Surrogate-model predictions

## monoclinic HfO2, As_Hf substitution next to La substituting for Hf
surrogate HSE06 results
binding energy (positive if they attract) (As_Hf(+1) + La_Hf(0) → As_Hf–La_Hf(+1)): 0.81 eV

## wurtzite AlN, Ca on Al's site next to Mn on Al's site
estimated HSE06 results
neutral-state association energy: 1.13 eV

## Si-I, Ag at a Si site paired with an extra, interstitial N atom
surrogate HSE06 results
binding energy, neutral complex from neutral partners: 1.45 eV

## cuprite Cu2O, V_Cu-Fe_i pair
ML-HSE06 results
binding energy (positive if they attract) (Fermi level at mid-gap): 2.29 eV